Formula  Theory  Remark  ρ [g cm⁻³]
amorphous Cr66Al34 oxynitride with 31% N  ML-r2SCAN+rVV10  a learned potential made the glass  4.20
Zr₆₇P₃₃ glass  ML-r²SCAN  a learned potential made the glass  6.03
amorphous 65Ta₂O₅·24Al₂O₃·11P₂O₅  ML-r2SCAN+rVV10  a learned potential made the glass  6.08
amorphous P39As25Sn24Hf12 oxide  ML-r2SCAN+rVV10  a learned potential made the glass  4.42
amorphous As17Si25Te58  ML-r2SCAN+rVV10  a learned potential made the glass  4.60
amorphous 37.8La₂O₃·25.2Nb₂O₅·31.9ZrO₂·5Sc₂O₃  ML-r2SCAN+rVV10  a learned potential made the glass  5.59
amorphous Al51Y35Si14 oxynitride with 32% N  ML-r2SCAN+rVV10  a learned potential made the glass  3.91
amorphous Si₀.₈₃B₀.₁₇O₁.₄₄₁N₀.₃₁₆  ML-r2SCAN+rVV10  a learned potential made the glass  2.28
amorphous Ge₃₃As₁₈Se₄₉  ML-r2SCAN+rVV10  a learned potential made the glass  4.53
amorphous WO₂.₇₈N₀.₁₄₆  ML-r2SCAN+rVV10  a learned potential made the glass  5.55
amorphous Si59Al33Y8 oxide  ML-r2SCAN+rVV10  a learned potential made the glass  2.70
amorphous Fe88B8Ni4  ML-r²SCAN  a learned potential made the glass  7.57
amorphous 64.4HfO₂·13Y₂O₃·22.6SiO₂  ML-r2SCAN+rVV10  a learned potential made the glass  7.14
amorphous B₀.₅₁Ba₀.₄₃Si₀.₀₆O₀.₉₀₈N₀.₂₇₁  ML-r2SCAN+rVV10  a learned potential made the glass  4.17
amorphous 55.4SiO₂·42.1CaO·2.6P₂O₅  ML-r2SCAN+rVV10  a learned potential made the glass  2.73
amorphous Sn₂₂Zn₁₆S₆₂  ML-r2SCAN+rVV10  a learned potential made the glass  3.96
amorphous Al66Hf27Cu7 oxide  ML-r2SCAN+rVV10  a learned potential made the glass  5.49
amorphous 63SiO₂·21.2La₂O₃·15.8Al₂O₃  ML-r2SCAN+rVV10  a learned potential made the glass  3.95
amorphous Ni83B13Ti4  ML-r²SCAN  a learned potential made the glass  8.47
Cu₅₅Y₂₆Si₁₉ glass  ML-r²SCAN  a learned potential made the glass  6.25
amorphous 86.6SiO₂·7Na₂O·6.4ZrO₂  ML-r2SCAN+rVV10  a learned potential made the glass  2.41
amorphous Sb₃₆Te₆₄  ML-r2SCAN+rVV10  a learned potential made the glass  5.87
amorphous Ge₆Si₈Sb₂₁Se₆₅  ML-r2SCAN+rVV10  a learned potential made the glass  4.51
amorphous 64.9SiO₂·18.2Al₂O₃·16.9Nb₂O₅  ML-r2SCAN+rVV10  a learned potential made the glass  2.93
amorphous 62.6Al₂O₃·27.6ZrO₂·9.8TiO₂  ML-r2SCAN+rVV10  a learned potential made the glass  3.71
Ga₈₃Zn₁₃Si₄ glass  ML-r²SCAN  a learned potential made the glass  5.89
amorphous 84.8SnO₂·8.7Al₂O₃·6.5MgO  ML-r2SCAN+rVV10  a learned potential made the glass  6.07
amorphous Ga₄Te₈₄S₁₂  ML-r2SCAN+rVV10  a learned potential made the glass  5.42
amorphous 68TiO₂·16.5SrO·12.4HfO₂·3.1Ta₂O₅  ML-r2SCAN+rVV10  a learned potential made the glass  5.01
amorphous Si₀.₈Ta₀.₂O₁.₈N₀.₂  ML-r2SCAN+rVV10  a learned potential made the glass  3.50
amorphous 45.5In₂O₃·34.7SnO₂·9.9Al₂O₃·9.9Ga₂O₃  ML-r2SCAN+rVV10  a learned potential made the glass  6.30
amorphous Al₀.₅Ca₀.₄₅Ge₀.₀₅O₀.₉₉₄N₀.₂₀₄  ML-r2SCAN+rVV10  a learned potential made the glass  3.06